Estimated by a model fitted to DFT

wurtzite AlN, As_N-Li_i pair
functional: estimated HSE06
binding energy (Fermi level at mid-gap): 0.23 eV

alpha-quartz SiO2 (P3221), nearest-neighbour configuration of Sc substituting for Si and Hf at a site normally held by Si
functional: estimated HSE06
binding energy of the -1 complex: -0.19 eV

Si-I, gold substituting for silicon next to a nickel atom at an interstitial site
functional: ML-predicted HSE06
Fermi-level-dependent binding energy at the valence band's top: 0.64 eV

Hf0.5Zr0.5O2 in hafnia's polar orthorhombic form, with Hf and Zr in alternate (001) planes, Be_Hf-Ga_Zr pair
functional: ML-estimated HSE06
remark: shallow levels aren't counted
thermodynamic charge transition level (-3/-5) from the valence band: 5.53 eV

monoclinic ZrO2, Mn on Zr's site next to a vacancy of Zr
functional: estimated HSE06
remark: shallow levels aren't counted
CBM-referenced depth of ε(-3/-4): 3.06 eV

MgO (Fm-3m), boron substituting for magnesium paired with niobium replacing a magnesium atom
functional: ML-HSE06
charge-conserving binding energy for B_Mg(-2) + Nb_Mg(0) → B_Mg–Nb_Mg(-2): 1.79 eV

zinc-blende GaP, substitutional C on the P site directly beside interstitial Mn
functional: ML-estimated HSE06
remark: shallow levels aren't counted
ε(+1/0) − E_V: 0.92 eV

HfO2 (P21/c), migration of interstitial gold, monoclinic, charge +1
functional: ML-estimated r2SCAN
kinetic barrier to long-range diffusion: 2.34 eV

anatase TiO2, Co atom at an interstitial site in the +2 charge state
functional: surrogate r2SCAN
diffusion barrier: 0.8 eV

cuprite (Cu2O), 1NN complex of C at an interstitial site with a vacancy left by a missing Cu atom
functional: estimated HSE06
remark: shallow levels aren't counted
depth of the +1/0 level below the CBM: 0.74 eV

alpha-Al2O3 (R-3c), tin substituting for aluminum beside substitutional lanthanum on the aluminum sublattice
functional: ML-estimated HSE06
stabilization energy of the pair in La_Al(0) + Sn_Al(-1) + e⁻ → La_Al–Sn_Al(-2): 0.39 eV

wurtzite BeO, one F atom in an interstitial position in the first coordination shell of an extra Fe atom between lattice sites
functional: ML-predicted HSE06
energy lowering upon pairing, F_i(-1) + Fe_i(-2) → F_i–Fe_i(-3): -0.02 eV

rhombohedral LaAlO3, W on Al's site next to Zr on La's site
functional: ML-HSE06
binding energy (positive if they attract) (W_Al(0) + Zr_La(+1) → W_Al–Zr_La(+1)): 0.31 eV

quartz-type GeO2, F on O's site next to Sc on Ge's site
functional: ML-estimated HSE06
remark: shallow levels aren't counted
ε(+1/0) referenced to the valence band edge: 0.96 eV

zinc-blende GaSb (F-43m), tantalum replacing a gallium atom beside a magnesium atom occupying a gallium site
functional: ML-HSE06
binding energy (positive if they attract) (Mg_Ga(-1) + Ta_Ga(0) → Mg_Ga–Ta_Ga(-1)): 0.02 eV

c-BAs, Ag_B-C_As complex
functional: surrogate HSE06
reaction energy gain for Ag_B(0) + C_As(-1) → Ag_B–C_As(-1): 0.96 eV

hafnon, HfSiO4, mobile interstitial Bi in charge state +5
functional: estimated r2SCAN
migration barrier: 1.79 eV

LiTaO3 (R3c), mobile interstitial Sb [+1], rhombohedral
functional: ML-predicted HSE06
migration barrier: 1.06 eV

c-In2O3, complex of a single Li atom replacing In and Ca occupying one In site at nearest-neighbour separation
functional: surrogate HSE06
binding energy for all-neutral constituents: 1.32 eV

zircon-type ZrSiO4, 1NN complex of Y occupying one Si site with Sb substituting for Si
functional: ML-estimated HSE06
binding energy (positive if they attract) (Sb_Si(+1) + Y_Si(0) → Sb_Si–Y_Si(+1)): 0.14 eV

4H-SiC (P63mc), S at a site normally held by C in the first coordination shell of the Be_i defect
functional: surrogate HSE06
remark: shallow levels aren't counted
+2/+1 charge-state transition energy above the VBM: 2.31 eV

diamond (C), V_C-Na_i pair
functional: surrogate HSE06
binding energy, neutral complex from neutral partners: 7.33 eV

zinc-blende GaAs, H_i-N_i complex
functional: estimated HSE06
neutral-state association energy: 2.58 eV

hexagonal GaN, Ag at a site normally held by Ga and a single Ga vacancy on neighbouring sites
functional: ML-HSE06
E_B (neutral): 1.8 eV

β-Ga2O3, nearest-neighbor pair of an O interstitial and a S atom occupying an O site
functional: ML-estimated HSE06
remark: shallow levels aren't counted
transition level above valence band (0/-2): 3.34 eV

bulk 2H-MoS2, nearest-neighbor pair of La on the Mo site and Al replacing a Mo atom
functional: ML-estimated HSE06
remark: shallow levels aren't counted
position of the -2/-3 level above the VBM: 1.17 eV

B4 ZnO, complex of fluorine replacing an oxygen atom and iron at a zinc site
functional: ML-HSE06
complex binding energy, F_O(+1) + Fe_Zn(+1) → F_O–Fe_Zn(+2): -0.69 eV

orthorhombic Si2N2O, Ca on Si's site next to a vacancy of N
functional: ML-HSE06
binding energy associated with Ca_Si(-2) + v_N(-1) → Ca_Si–v_N(-3): -0.21 eV

rock-salt TiC, In_Ti with a neighbouring V_Ti
functional: ML-predicted r2SCAN
activation energy for migration: 5.33 eV

InGaZnO4 (P2/m), Be atom at an interstitial site beside Zr in place of one Zn atom, an ordered alloy
functional: ML-estimated HSE06
remark: shallow levels aren't counted
+4/+2 level, VBM-referenced: 2.71 eV

fluorite-type NiSi2, vacancy-mediated Ga_Ni (V_Ni partner)
functional: ML-estimated r2SCAN
migration barrier: 3.19 eV

h-BN (P63/mmc), Fe on B's site next to Re on B's site
functional: ML-estimated HSE06
remark: shallow levels aren't counted
transition level above valence band (+2/+1): 1.04 eV